| Crystal | Theory | Remark | Ec − EF at the interface [eV] |
|---|---|---|---|
| Cmcm SrSn(010) on Pna21 BiInO3(110) | ML-r²SCAN+rVV10 with HSE06 band edges | this method failed a lab check | 1.22 |
| ThTe(110) [Pm3̄m] contact on As₂Se₃(010) [P2₁/c] | ML-r²SCAN+rVV10 with HSE06 band edges | this method failed a lab check | 1.09 |
| IrGe(001) [Pnma] contact on Ga₂O₃(100) [C2/m] | ML-r²SCAN+rVV10 with HSE06 band edges | this method failed a lab check | 0.31 |
| Ni₃Sn₄(100) [C2/m] contact on NaInS₂(101̄4) [R3̄m] | ML-r²SCAN+rVV10 with HSE06 band edges | this method failed a lab check | 0.53 |
| NbIr₃(110) [Pm3̄m] contact on SrGeTeO₆(112̄2) [P312] | ML-r²SCAN+rVV10 with HSE06 band edges | this method failed a lab check | 1.07 |
| WN(101̄0) [P6̄m2] contact on BaZrO₃(100) [Pm3̄m] | ML-r²SCAN+rVV10 with HSE06 band edges | this method failed a lab check | 1.29 |
| YGe(010) [Cmcm] contact on ZnWO₄(010) [P2/c] | ML-r²SCAN+rVV10 with HSE06 band edges | this method failed a lab check | 0.27 |
| NdTe(100) [Fm3̄m] contact on PdP₂O₆(210) [Pmna] | ML-r²SCAN+rVV10 with HSE06 band edges | this method failed a lab check; 4f levels left out | 2.17 |